Estimated by a model fitted to DFT

magnesium monoxide (Fm-3m), nearest-neighbor Be_i–Ti_Mg pair; surrogate hybrid DFT (HSE06); binding energy for (Ti_Mg–Be_i)^{4+} from Ti_Mg^{2+} + Be_i^{2+} (isolated defects minus complex) -1.63 eV